Surrogate-model predictions

With ML-predicted HSE06, we obtain for the Ba_Hf-Cr_i pair in monoclinic HfO2 (P21/c) (remark: shallow levels aren't counted) a charge transition level (+4/+2) below the conduction band minimum of 5.24 eV.